{"formula": "TiAl on 3C-SiC(110)", "xc": "ML-r²SCAN with HSE06 band edges", "remark": "this method failed a lab check", "barrier height Φ_Bn [eV]": 0.38}
{"formula": "TiB2 on In2AsP(001)", "xc": "ML-r²SCAN with HSE06 band edges", "remark": "this method failed a lab check", "barrier height Φ_Bn [eV]": -0.04}
{"formula": "V3Rh/AlGaN2(000-1) Schottky junction", "xc": "ML-r²SCAN with HSE06 band edges", "remark": "this method failed a lab check", "barrier height Φ_Bn [eV]": 1.87}
{"formula": "TiPt8/zinc oxide (000-1) Schottky junction", "xc": "ML-r²SCAN with HSE06 band edges", "remark": "this method failed a lab check", "barrier height Φ_Bn [eV]": 0.30}
{"formula": "palladium ditelluride/beryllium telluride (001) Schottky junction", "xc": "ML-r²SCAN with HSE06 band edges", "remark": "this method failed a lab check", "barrier height Φ_Bn [eV]": 2.18}
{"formula": "AuPb3/zinc sulfide (001) Schottky junction", "xc": "ML-r²SCAN with HSE06 band edges", "remark": "this method failed a lab check", "barrier height Φ_Bn [eV]": 1.62}
{"formula": "chromium diphosphide/SiGe(100) Schottky junction", "xc": "ML-r²SCAN with HSE06 band edges", "remark": "this method failed a lab check", "barrier height Φ_Bn [eV]": 0.69}
{"formula": "dititanium nitride/indium arsenide (100) Schottky junction", "xc": "ML-r²SCAN with HSE06 band edges", "remark": "this method failed a lab check", "barrier height Φ_Bn [eV]": -0.40}
{"formula": "gold/aluminum nitride (000-1) Schottky junction", "xc": "ML-r²SCAN with HSE06 band edges", "remark": "this method failed a lab check", "barrier height Φ_Bn [eV]": 4.05}
{"formula": "Pt2Te3 on Ge(110)", "xc": "ML-r²SCAN with HSE06 band edges", "remark": "this method failed a lab check", "barrier height Φ_Bn [eV]": 0.66}
{"formula": "VRh3 on ZnO(10-10)", "xc": "ML-r²SCAN with HSE06 band edges", "remark": "this method failed a lab check", "barrier height Φ_Bn [eV]": -0.07}
{"formula": "La5Si3/InGaP2(110) Schottky junction", "xc": "ML-r²SCAN with HSE06 band edges", "remark": "this method failed a lab check", "barrier height Φ_Bn [eV]": 0.76}
{"formula": "Pt3Sn on diamond(111)", "xc": "ML-r²SCAN with HSE06 band edges", "remark": "this method failed a lab check", "barrier height Φ_Bn [eV]": 4.24}
{"formula": "Sc2Pt on Ge(110)", "xc": "ML-r²SCAN with HSE06 band edges", "remark": "this method failed a lab check", "barrier height Φ_Bn [eV]": 0.45}
{"formula": "antimony/c-BN(110) Schottky junction", "xc": "ML-r²SCAN with HSE06 band edges", "remark": "this method failed a lab check", "barrier height Φ_Bn [eV]": 2.37}
{"formula": "SrVO3/aluminum nitride (0001) Schottky junction", "xc": "ML-r²SCAN with HSE06 band edges", "remark": "this method failed a lab check", "barrier height Φ_Bn [eV]": 2.90}